Estimated by a model fitted to DFT

Calculations on a defect pair of Sr incorporated on the Ga sublattice and Zn incorporated on the Ga sublattice (Sr_Ga–Zn_Ga) in wurtzite gallium nitride (P63mc, No. 186) with estimated HSE06 (remark: shallow levels aren't counted) yield a transition level ε(0/+) measured from the VBM of 0.3 eV.